Estimated by a model fitted to DFT

Formula & Case & Theory & Pairing energy for (C_Ga-F_As)[2+] formed from C_Ga[+] + F_As[+] (positive means attraction) [eV] \\
\hline
gallium arsenide GaAs & complex of fluorine at the arsenic position and carbon at the gallium position (F_As–C_Ga) & estimated HSE06 & 0.99 \\